Predictions of a model fitted to DFT for real and hypothetical materials

Compound  Method  Remark  Static dielectric constant
non-crystalline Ta19As8Se73  ML-DFT-r2SCAN  a learned potential made the glass  13.4
non-crystalline Ca0.6Al0.4O0.786N0.276  ML-DFT-r2SCAN  a learned potential made the glass  12.9
non-crystalline Sb52Si7Se20S21  ML-DFT-r2SCAN  a learned potential made the glass  25.1
non-crystalline 75In2O3-12Lu2O3-7Y2O3-6La2O3 (mol%)  ML-DFT-r2SCAN  a learned potential made the glass  16.7
non-crystalline Al37As30Se24Te9  ML-DFT-r2SCAN  a learned potential made the glass  12.0
amorphous Si60La29B11 oxynitride with 50% N  ML-DFT-r2SCAN  a learned potential made the glass  12.7
amorphous Sc64Se25W11 oxide  ML-DFT-r2SCAN  a learned potential made the glass  15.9
amorphous Si80La20 oxynitride with 50% N  ML-DFT-r2SCAN  a learned potential made the glass  10.8
non-crystalline 60In2O3-31Y2O3-9Ga2O3 (mol%)  ML-DFT-r2SCAN  a learned potential made the glass  16.6
amorphous Y51Si49 oxynitride with 48% N  ML-DFT-r2SCAN  a learned potential made the glass  14.6
non-crystalline Bi41Se53S6  ML-DFT-r2SCAN  a learned potential made the glass  28.0
non-crystalline 72La2O3-15Al2O3-13Y2O3 (mol%)  ML-DFT-r2SCAN  a learned potential made the glass  23.3
non-crystalline Ta0.7Ti0.3O1.126N0.816  ML-DFT-r2SCAN  a learned potential made the glass  27.7
a-Sb11Bi24Zr65  ML-DFT-r2SCAN  a learned potential made the glass  19.4
amorphous Ti48Bi29Mo16Al7 oxide  ML-DFT-r2SCAN  a learned potential made the glass  26.1
non-crystalline Ge30Sb40In17Se13  ML-DFT-r2SCAN  a learned potential made the glass  33.8
amorphous Zn68Zr22Ba10 oxide  ML-DFT-r2SCAN  a learned potential made the glass  15.6
non-crystalline Si21Ni40H28Mg11 (2.500 g/cc)  ML-DFT-r2SCAN  a learned potential made the glass  15.1
amorphous Sb70Al30 oxynitride with 50% N  ML-DFT-r2SCAN  a learned potential made the glass  20.1
non-crystalline Si0.89Na0.11O0.485N0.9  ML-DFT-r2SCAN  a learned potential made the glass  7.39
amorphous Ni75Si25 oxide  ML-DFT-r2SCAN  a learned potential made the glass  9.4
non-crystalline 22.7B2O3-42.9CaO-34.4SiO2 (mol%)  ML-DFT-r2SCAN  a learned potential made the glass  7.24
non-crystalline Si0.61B0.34Al0.05O0.539N0.844  ML-DFT-r2SCAN  a learned potential made the glass  6.09
amorphous W48Y42Fe10 oxide  ML-DFT-r2SCAN  a learned potential made the glass  14.0